Surrogate-model predictions

diamond cubic Si (No. 227), interstitial Li next to S at a substitutional site | ML-HSE | pairing energy (isolated defects minus complex) for S_Si× + Liᵢ• ⇌ (S_Si–Liᵢ)•: 0.69 eV
ferroelectric orthorhombic HfO₂, O self-interstitial next to a B-for-Hf substitution | ML-estimated HSE | pairing energy (isolated defects minus complex) for B_Hf′ + Oᵢ× ⇌ (B_Hf–Oᵢ)′: 0.94 eV
anatase TiO2 (I41/amd), Nb on Ti's site next to Zn on Ti's site | ML-HSE | pairing energy (isolated defects minus complex) for Fermi energy at mid-gap: 0.28 eV
β-Si₃N₄, interstitial Na next to a Na-for-Si substitution | estimated HSE | pairing energy (isolated defects minus complex) for Fermi energy at the valence band edge: 0.47 eV